These notes report only estimates from a machine-learned model of what the named methods would give, not calculations or measurements. Some random noise has been added.

The value we adopt for the surrogate r²SCAN relaxed adhesion energy (work per area to split the interface, minimized over which surface keeps the impurity) of an interface holding 12.3 atoms of O per square nanometre between Au (001) and CoSi (110) (remark: not checked against measurements) is about 0.54 J/m2.
Modelling Ta (110) on baddeleyite-structured HfO2 (001) with 10.1 F atoms per square nanometre between them (remark: not checked against measurements) with surrogate r²SCAN, one finds that the relaxed separation work is 1.1 J/m2.
The surrogate r2SCAN+rVV10 number for the film-substrate work of separation (including relaxation, with the impurity remaining on the surface where it is more stable) of CuAu (101) bonded to Cu2O (111) with 8.6 atoms of Cl per square nanometre in between (remark: this method failed a lab check: a work of adhesion's change between two substrates) is 1.05 J/m2.
Property: relaxed separation energy per unit area; system: ZrC (001) covered first with C at a coverage of 1 ML and then with Tl (0001) (remark: this method has passed no lab check, and failed one on pairs that react); surrogate r2SCAN+rVV10 value: about 0.7 J/m2.
Turning to a layer of TiAl (101) on a substrate of TaN-terminated Ta2N (11-21) with O at 0.69 monolayer coverage sandwiched between them (remark: not checked against measurements), the surrogate r²SCAN work of separation amounts to about 2.04 J/m2.
This section concerns a film of Ga (010) on CoSi (001) with 8.4 atoms/nm² of F at the interface (remark: not checked against measurements), whose work of separation (relaxed, with the impurity staying on whichever surface gives the lower energy) in surrogate r²SCAN is 1.3 J/m2.
In surrogate r2SCAN+rVV10, the relaxed work of separation associated with Pd (111)/α-cristobalite-structured SiO2 (101) with 11.0 atoms/nm² of Zr between film and substrate (remark: this method failed a lab check: a work of adhesion's change between two substrates) is 1.24 J/m2.
The entry for the interface between Pd (111) and PdCoO2 (01-12) containing N at a dose of 1.4e15 cm^-2 (remark: not checked against measurements) records the surrogate r²SCAN relaxed separation work as 0.1 J/m2.
